interface between YZr₃ and GaN(0001̄)
functional: ML-DFT-r2SCAN
interfacial energy: -2.84 J m⁻²

melt-quenched amorphous Si₀.₈₁Al₀.₁₂Ge₀.₀₇O₁.₉₄
functional: ML-r2SCAN+rVV10
remark: a learned potential made the glass
formation energy relative to the pure elements: -2.89 eV atom⁻¹